Approximate values from a learned model for materials that may not exist (not calculations):

[an ML model of a dielectric-dependent hybrid+SOC] PbZr0.75Ge0.25O3/LaScO3 on Sr0.5Pb0.5Hf0.5Ti0.5O3(001) (remark: this method failed a lab check): conduction band discontinuity ΔEc (positive if higher in LaScO3) = 2.18 eV
[an ML model of a dielectric-dependent hybrid+SOC] NaTaO3/CaHfO3 on KTaO3(001) (remark: this method failed a lab check): conduction band discontinuity ΔEc (positive if higher in CaHfO3) = 2.35 eV
[an ML model of a dielectric-dependent hybrid+SOC] PbSnO3/KTaxNb1−xO3 (x = 0.5) interface, (001) orientation, at the in-plane lattice constant of SrTiO3 (remark: this method failed a lab check): conduction band discontinuity ΔEc (positive if higher in KTa0.5Nb0.5O3) = -0.49 eV
[an ML model of a dielectric-dependent hybrid+SOC] SrZrxTi1−xO3 (x = 0.5)/LaGaxSc1−xO3 (x = 0.5) interface, (001) orientation, at the in-plane lattice constant of SrTiO3 (remark: this method failed a lab check): conduction band discontinuity ΔEc (positive if higher in LaGa0.5Sc0.5O3) = 2.16 eV
[an ML model of a dielectric-dependent hybrid+SOC] CaSn0.75Ti0.25O3/Ba0.5Ca0.5HfO3 on SrTiO3(001) (remark: this method failed a lab check): conduction band discontinuity ΔEc (positive if higher in Ba0.5Ca0.5HfO3) = 0.61 eV
[an ML model of a dielectric-dependent hybrid+SOC] KTaxNb1−xO3 (x = 0.5)/SrxPb1−xSnO3 (x = 0.5) interface, (001) orientation, at the in-plane lattice constant of BaSnO3 (remark: this method failed a lab check): conduction band discontinuity ΔEc (positive if higher in Sr0.5Pb0.5SnO3) = 0.30 eV
[an ML model of a dielectric-dependent hybrid+SOC] PbHfO3/YLuO3 on LaGaO3(001) (remark: this method failed a lab check): conduction band discontinuity ΔEc (positive if higher in YLuO3) = 3.12 eV
[an ML model of a dielectric-dependent hybrid+SOC] KTaxSb1−xO3 (x = 0.5)/KTaxNb1−xO3 (x = 0.75) interface, (001) orientation, at the in-plane lattice constant of Sr0.5Pb0.5SnO3 (remark: this method failed a lab check): conduction band discontinuity ΔEc (positive if higher in KTa0.75Nb0.25O3) = -0.98 eV
[an ML model of a dielectric-dependent hybrid+SOC] β-Al0.5In0.25Ga1.25O3/β-(AlxGa1−x)2O3 (x = 0.375) interface, (−201) orientation, at the in-plane lattice constant of β-Al1.5In0.25Ga0.25O3 (remark: this method failed a lab check): conduction band discontinuity ΔEc (positive if higher in β-Al0.75Ga1.25O3) = 0.36 eV
[an ML model of a dielectric-dependent hybrid+SOC] β-AlInxGa1−xO3 (x = 0.25)/β-(InxGa1−x)2O3 (x = 0.125) interface, (001) orientation, at the in-plane lattice constant of β-Al0.25Ga1.75O3 (remark: this method failed a lab check): conduction band discontinuity ΔEc (positive if higher in β-In0.25Ga1.75O3) = -0.71 eV
[an ML model of a dielectric-dependent hybrid+SOC] β-(AlxGa1−x)2O3 (x = 0.25)/β-Al1.25In0.25Ga0.5O3 interface, (−201) orientation, at the in-plane lattice constant of β-Al1.25Ga0.75O3 (remark: this method failed a lab check): conduction band discontinuity ΔEc (positive if higher in β-Al1.25In0.25Ga0.5O3) = 0.38 eV
[an ML model of a dielectric-dependent hybrid+SOC] BaxPb1−xTiO3 (x = 0.5)/BiAlxSc1−xO3 (x = 0.25) interface, (001) orientation, at the in-plane lattice constant of SrTiO3 (remark: this method failed a lab check): conduction band discontinuity ΔEc (positive if higher in BiAl0.25Sc0.75O3) = 0.92 eV
[an ML model of a dielectric-dependent hybrid+SOC] NaTaxSb1−xO3 (x = 0.25)/KTaxNb1−xO3 (x = 0.5) interface, (001) orientation, at the in-plane lattice constant of BaTiO3 (remark: this method failed a lab check): conduction band discontinuity ΔEc (positive if higher in KTa0.5Nb0.5O3) = 0.03 eV
[an ML model of a dielectric-dependent hybrid+SOC] β-Ga2O3/β-Al0.25In0.5Ga1.25O3 on β-Sc2O3(001) (remark: this method failed a lab check): conduction band discontinuity ΔEc (positive if higher in β-Al0.25In0.5Ga1.25O3) = -0.15 eV
[an ML model of a dielectric-dependent hybrid+SOC] Ca0.5Pb0.5Zr0.5Hf0.5O3/LaGaxY1−xO3 (x = 0.25) interface, (001) orientation, at the in-plane lattice constant of K0.5Ag0.5NbO3 (remark: this method failed a lab check): conduction band discontinuity ΔEc (positive if higher in LaGa0.25Y0.75O3) = 1.07 eV
[an ML model of a dielectric-dependent hybrid+SOC] β-(AlxGa1−x)2O3 (x = 0.375)/β-Al0.25In0.25Ga1.5O3 interface, (001) orientation, at the in-plane lattice constant of β-Al0.25In0.25Ga1.5O3 (remark: this method failed a lab check): conduction band discontinuity ΔEc (positive if higher in β-Al0.25In0.25Ga1.5O3) = -0.57 eV
[an ML model of a dielectric-dependent hybrid+SOC] β-Al0.25In0.5Ga1.25O3/β-Al0.75In0.5Ga0.75O3 on β-Al1.25In0.5Ga0.25O3(010) (remark: this method failed a lab check): conduction band discontinuity ΔEc (positive if higher in β-Al0.75In0.5Ga0.75O3) = 0.26 eV
[an ML model of a dielectric-dependent hybrid+SOC] β-Al1.5In0.5O3/β-Al0.5In0.5GaO3 on β-Al0.25In0.25Ga1.5O3(010) (remark: this method failed a lab check): conduction band discontinuity ΔEc (positive if higher in β-Al0.5In0.5GaO3) = -0.89 eV
[an ML model of a dielectric-dependent hybrid+SOC] Ca0.5Pb0.5HfO3/AgTaO3 on PrScO3(001) (remark: this method failed a lab check): conduction band discontinuity ΔEc (positive if higher in AgTaO3) = -1.64 eV
[an ML model of a dielectric-dependent hybrid+SOC] BaGeO3/KNbO3 interface, (001) orientation, at the in-plane lattice constant of Ba0.5Pb0.5Zr0.5Sn0.5O3 (remark: this method failed a lab check): conduction band discontinuity ΔEc (positive if higher in KNbO3) = 1.00 eV
[an ML model of a dielectric-dependent hybrid+SOC] β-Al0.75In0.5Ga0.75O3/β-(AlxIn1−x)2O3 (x = 0.75) interface, (−201) orientation, at the in-plane lattice constant of β-Ga2O3 (remark: this method failed a lab check): conduction band discontinuity ΔEc (positive if higher in β-Al1.5In0.5O3) = 0.81 eV
[an ML model of a dielectric-dependent hybrid+SOC] YAlO3/AgTaxSb1−xO3 (x = 0.5) interface, (001) orientation, at the in-plane lattice constant of LaAl0.75Sc0.25O3 (remark: this method failed a lab check): conduction band discontinuity ΔEc (positive if higher in AgTa0.5Sb0.5O3) = -2.63 eV
[an ML model of a dielectric-dependent hybrid+SOC] KxNa1−xTaO3 (x = 0.5)/PbSnO3 interface, (001) orientation, at the in-plane lattice constant of SrTiO3 (remark: this method failed a lab check): conduction band discontinuity ΔEc (positive if higher in PbSnO3) = -0.06 eV
[an ML model of a dielectric-dependent hybrid+SOC] La0.5Bi0.5Al0.75In0.25O3/KTaO3 interface, (001) orientation, at the in-plane lattice constant of NaTaO3 (remark: this method failed a lab check): conduction band discontinuity ΔEc (positive if higher in KTaO3) = -1.04 eV
[an ML model of a dielectric-dependent hybrid+SOC] Sr0.5Pb0.5Hf0.5Sn0.5O3/BaTixGe1−xO3 (x = 0.75) interface, (001) orientation, at the in-plane lattice constant of SrTiO3 (remark: this method failed a lab check): conduction band discontinuity ΔEc (positive if higher in BaTi0.75Ge0.25O3) = -1.32 eV
[an ML model of a dielectric-dependent hybrid+SOC] β-Al1.5In0.5O3/β-Ga2O3 on β-In0.25Ga1.75O3(010) (remark: this method failed a lab check): conduction band discontinuity ΔEc (positive if higher in β-Ga2O3) = -0.85 eV
[an ML model of a dielectric-dependent hybrid+SOC] KSbO3/Sr0.5Pb0.5Hf0.75Ti0.25O3 interface, (001) orientation, at the in-plane lattice constant of SrZr0.25Hf0.75O3 (remark: this method failed a lab check): conduction band discontinuity ΔEc (positive if higher in Sr0.5Pb0.5Hf0.75Ti0.25O3) = 3.23 eV
[an ML model of a dielectric-dependent hybrid+SOC] PbSnO3/LaLuO3 on SrZr0.5Sn0.5O3(001) (remark: this method failed a lab check): conduction band discontinuity ΔEc (positive if higher in LaLuO3) = 3.49 eV
[an ML model of a dielectric-dependent hybrid+SOC] SrHfxSn1−xO3 (x = 0.5)/Ba0.5Sr0.5Zr0.25Ti0.75O3 interface, (001) orientation, at the in-plane lattice constant of BiGaO3 (remark: this method failed a lab check): conduction band discontinuity ΔEc (positive if higher in Ba0.5Sr0.5Zr0.25Ti0.75O3) = -2.71 eV
[an ML model of a dielectric-dependent hybrid+SOC] SrZrO3/BaTixGe1−xO3 (x = 0.25) interface, (001) orientation, at the in-plane lattice constant of SrHf0.75Sn0.25O3 (remark: this method failed a lab check): conduction band discontinuity ΔEc (positive if higher in BaTi0.25Ge0.75O3) = -2.39 eV
[an ML model of a dielectric-dependent hybrid+SOC] PbSnO3/SrZrxTi1−xO3 (x = 0.75) interface, (001) orientation, at the in-plane lattice constant of LaGaO3 (remark: this method failed a lab check): conduction band discontinuity ΔEc (positive if higher in SrZr0.75Ti0.25O3) = 0.81 eV
[an ML model of a dielectric-dependent hybrid+SOC] BaHf0.5Ge0.5O3/SrZrO3 on Ba0.5Pb0.5Sn0.5Ti0.5O3(001) (remark: this method failed a lab check): conduction band discontinuity ΔEc (positive if higher in SrZrO3) = -0.63 eV